formula	symmetry	method	bulk modulus [GPa]
BaSnBSbF12	P-1, #2	ML-r2SCAN+rVV10	28.5
SeS	Pnnm, #58	ML-r2SCAN	11.1
K2NaAlGeS5	P1	ML-r2SCAN	19.4
YScTe2	R-3m, #166	ML-r2SCAN+rVV10	69
SrZnOS	P63mc, #186	ML-r2SCAN+rVV10	73
Pd3Au2Sb	Cmmm, #65	ML-r2SCAN	151
Ba3InAlO6	R-3c	ML-r2SCAN	109
Sc3Ru3FeP2	P-62m, #189	ML-r2SCAN	177